Estimates for ideal, clean interfaces

Cu$_{2}$HgSiTe$_{4}$(001) [I$\bar{4}$2m] deposited on ZnGa$_{2}$O$_{4}$(100) [Fd$\bar{3}$m] / ML-predicted r2SCAN+rVV10 / W$_{sep}$: 0.96 J m-2
V(110) deposited on SiO$_{2}$(001) (α-cristobalite structure) / ML-predicted r2SCAN+rVV10 (remark: this method failed a lab check: a work of adhesion's change between two substrates) / W$_{sep}$: 3.17 J m-2